Q: What does ML-r²SCAN+U give for MoFe3V5Mg3Sr4O20 (space group No. 121) (at 300 K)?
A: The isotopically pure κ_ph is 3.6 W/m·K.

Q: What does ML-r²SCAN+rVV10 give for SnCaSe2 (space group No. 166)?
A: The Tr(κ_L)/3 of the isotopically pure material at 300 K (BTE, r2SCAN functional) is 1.64 W/m·K.

Task: estimate the ML-r²SCAN+rVV10 result for CrBeCs2O4 (space group No. 70) (at 300 K).
Answer: isotopically pure κ_ph 1.73 W/m·K

Q: What does ML-r²SCAN+rVV10 give for KDySiS4 (space group I-4) (at 300 K)?
A: The isotopically pure κ_ph is 0.88 W/m·K.